Estimates for ideal, clean interfaces

hexagonal Ti2AlC(0001)/scheelite-type CaZnF4(001) interface
functional: surrogate r2SCAN+rVV10
remark: this method failed a lab check: work of separation
separation work: 2.58 J/m^2